# Output of a DFT surrogate for possibly hypothetical materials (not simulated directly)

When Mg2ZrRh3 (P4/mmm) is calculated with ML-r²SCAN, the largest frequency gap in the phonon band structure is 18 cm^-1.

We ran ML-r²SCAN on LiZr3Sc9Au15 (R-3m) and found that its longitudinal elastic wave velocity (vl) is 3.73 km s⁻¹.

When rhombohedral intermetallic MgPd4Ga3 (R-3m, rhombohedral) is calculated with ML-r²SCAN, the visible light transmittance of a 10 nm film is 59.7 %.

We ran ML-r²SCAN on tetragonal TiAl7V7ZnMo16 (P4/mmm, tetragonal) and found that its reflectivity at the bottom of the spectral dip is 54.2 %.

We ran ML-r²SCAN on rhombohedral strontium silver germanide SrAg4Ge2 (R-3m, rhombohedral) and found that its cohesive energy Ec is 3.15 eV per atom.

We ran ML-r2SCAN+rVV10 on ScIn6Sb4 (P-6m2) and found that its volume-normalized absorption cross section of a small nanosphere in water (700–1350 nm) is 2.85 μm²/μm³.

We ran ML-r²SCAN on CoAuAl2 (P4/mmm) and found that its imaginary part of the interband dielectric function at 2 eV is 17.1.

We ran ML-HSE06 on CuAlI4 (I-4) and found that its optical refractive index is 2.00.

When orthorhombic MnGeOS (Pca21, orthorhombic) (300 K) is calculated with ML-r²SCAN, the phonon thermal conductivity for a grain size of 100 nm is 1.51 W/mK.

We ran ML-r2SCAN+rVV10 on rhombohedral iridium(III) selenide (R-3m, rhombohedral) and found that its phonon free energy at 100 K is 27.5 meV atom⁻¹.

When monoclinic V2P2O7 (C2/c, monoclinic) is calculated with ML-r2SCAN+U, the magnetisation μ0M is 0.000 T.

We ran ML-r2SCAN with spin–orbit coupling on orthorhombic barium tin telluride BaSn3Te4 (Cmmm, orthorhombic) and found that its valence-band spin splitting is 0.00 meV.

We ran ML-r2SCAN with HSE06 band edges on a ScNi2/BeTe (110) Schottky contact (remark: this method failed a lab check) and found that its barrier height ΦBp is 0.94 eV.

We ran ML-r2SCAN+rVV10 on Al3RhS6 (Fdd2) and found that its elastic constant C66 is 37.7 GPa.

When monoclinic SrCaMgH6O6 (C2/c, monoclinic) is calculated with ML-r²SCAN, the electron polaron binding energy is 181 meV.

We ran ML-r²SCAN on trigonal Te3Pd9GeB2 (P-3m1, trigonal) and found that its average interband contribution to Im(ε) in the 800–2500 nm range is 31.3.

When cubic scandium gallium fluoride ScGaF6 (Fm-3m, cubic) is calculated with ML-r2SCAN with spin–orbit coupling, the conduction band spin-splitting energy is 0.0 meV.

When monoclinic barium copper vanadium oxide BaCuVO4 (P21, monoclinic) is calculated with ML-r2SCAN+U, the phonon free energy at 600 K is -91 meV atom⁻¹.

When a-S22Se4Sn22Te52 is calculated with ML-r2SCAN+rVV10 (remark: a learned potential made the glass), the average coordination number is 2.7.

When HfTaMo4 (F-43m) is calculated with ML-r²SCAN, the imaginary part of the interband dielectric function at 5 eV is 13.9.

When rhombohedral cesium praseodymium sulfide CsPrS2 (R-3m, rhombohedral) is calculated with ML-r2SCAN+rVV10, the hole effective mass along the c axis is 3.5 m0.

We ran ML-r2SCAN+rVV10 on trigonal Rb2Nb2NiAsSe11 (P-3m1, trigonal) and found that its energy of formation including the spin-orbit interaction is -0.73 eV per atom.

We ran ML-r2SCAN with spin–orbit coupling on tetragonal BaLi2SnSeS3 (P42/nmc, tetragonal) and found that its band gap Eg including spin-orbit coupling (r2SCAN) is 2.57 eV.

When rhombohedral Na3Sc3TeSe8 (R-3m, rhombohedral) is calculated with ML-HSE06, the predicted lowest direct bandgap including spin-orbit interaction is 1.87 eV.